Estimates for ideal, clean interfaces

According to estimated r2SCAN+rVV10, NdCd(110) [Pm$\bar{3}$m]/B$_{13}$C$_{2}$(01$\bar{1}$5) [R$\bar{3}$m] has a work per unit area to separate the interface into two free surfaces of 3.11 J/m². According to estimated r2SCAN+rVV10, Pb-ended PbTiO$_{3}$(100) covered by Ru(0001) (remark: this method failed a lab check: a work of adhesion's change between two substrates) has a reversible work per unit area to separate the interface into two free surfaces of 1.13 J/m². At the estimated r2SCAN+rVV10 level, CsN$_{3}$(100) [I4/mcm]/YNbO$_{4}$(22$\bar{1}$) [C2/c] shows a work per unit area to separate the interface into two free surfaces of 0.85 J/m². At the estimated r2SCAN+rVV10 level, NbIr(101) [P4/mmm]/TaN(100) [Fm$\bar{3}$m] shows a work per unit area to separate the interface into two free surfaces of 3.45 J/m². According to estimated r2SCAN+rVV10, Pnma Ni2Si(101) on Pnma PtSi(101) has a work per unit area to separate the interface into two free surfaces of 3.55 J/m². At the estimated r2SCAN+rVV10 level, Pm-3m YB6(110) on Cmcm YGe(010) shows a work per unit area to separate the interface into two free surfaces of 2.47 J/m². According to estimated r2SCAN+rVV10, Pm-3m Ni3Si(100) on P21/m Nb2Se3(10-1) has a work per unit area to separate the interface into two free surfaces of 2.11 J/m². According to estimated r2SCAN+rVV10, Pm-3m ErMg(100) on Pnma SrRuO3(010) has a work per unit area to separate the interface into two free surfaces of 5.31 J/m². According to estimated r2SCAN+rVV10, Sr(0001) [P6$_{3}$/mmc]/ScNi$_{2}$(111) [Fd$\bar{3}$m] has a work per unit area to separate the interface into two free surfaces of 2.27 J/m². At the estimated r2SCAN+rVV10 level, LaTe(100) [Fm$\bar{3}$m]/Si(111) [Fd$\bar{3}$m] (remark: this method failed a lab check: work of separation) shows a work per unit area to separate the interface into two free surfaces of 2.08 J/m². According to estimated r2SCAN+rVV10, IrSi(011) covered by Al(001) (remark: this method has passed no lab check, and failed one on pairs that react) has a reversible work per unit area to separate the interface into two free surfaces of 2.7 J/m². At the estimated r2SCAN+rVV10 level, CuI(100) [F$\bar{4}$3m]/NdOBr(001) [P4/nmm] shows a work per unit area to separate the interface into two free surfaces of 0.24 J/m². At the estimated r2SCAN+rVV10 level, Ba$_{2}$PCl(01$\bar{1}$2) [R$\bar{3}$m]/YCuS$_{2}$(001) [Pnma] shows a work per unit area to separate the interface into two free surfaces of 0.64 J/m². According to estimated r2SCAN+rVV10, Fm-3m VH2(110) on Cmcm YGe(111) has a work per unit area to separate the interface into two free surfaces of 1.95 J/m². According to estimated r2SCAN+rVV10, CaI$_{2}$(0001) [P$\bar{3}$m1]/CaMg$_{2}$Sb$_{2}$(0001) [P$\bar{3}$m1] has a work per unit area to separate the interface into two free surfaces of 0.24 J/m². At the estimated r2SCAN+rVV10 level, P6/mmm NbAu2(11-20) on Cmcm ScGe2(010) shows a work per unit area to separate the interface into two free surfaces of 3.25 J/m². At the estimated r2SCAN+rVV10 level, MoP(10$\bar{1}$1) [P$\bar{6}$m2]/TaS$_{2}$(0001) [P6$_{3}$/mmc] shows a work per unit area to separate the interface into two free surfaces of 1.75 J/m². According to estimated r2SCAN+rVV10, P-3m1 SrMg2N2(0001) on P63mc CdSe(10-10) has a work per unit area to separate the interface into two free surfaces of 0.73 J/m². At the estimated r2SCAN+rVV10 level, Zr-ended SrZrO$_{3}$(010) covered by Ca(111) (remark: this method failed a lab check: a work of adhesion's change between two substrates) shows a reversible work per unit area to separate the interface into two free surfaces of 1.2 J/m². At the estimated r2SCAN+rVV10 level, TaC(100) [Fm$\bar{3}$m]/Tl(10$\bar{1}$0) [P6$_{3}$/mmc] shows a work per unit area to separate the interface into two free surfaces of 1.02 J/m². At the estimated r2SCAN+rVV10 level, Ti$_{2}$N(111) [P4$_{2}$/mnm]/SmRh(100) [Pm$\bar{3}$m] shows a work per unit area to separate the interface into two free surfaces of 4.22 J/m². At the estimated r2SCAN+rVV10 level, Cu(110) [Fm$\bar{3}$m]/ZrRh$_{3}$(110) [Pm$\bar{3}$m] shows a work per unit area to separate the interface into two free surfaces of 3.73 J/m². At the estimated r2SCAN+rVV10 level, ScNi$_{2}$(111) [Fd$\bar{3}$m]/Y$_{5}$Si$_{3}$(10$\bar{1}$0) [P6$_{3}$/mcm] shows a work per unit area to separate the interface into two free surfaces of 3.49 J/m². According to estimated r2SCAN+rVV10, ZrSi$_{2}$(010) [Cmcm]/LaBi(100) [Fm$\bar{3}$m] has a work per unit area to separate the interface into two free surfaces of 1.45 J/m².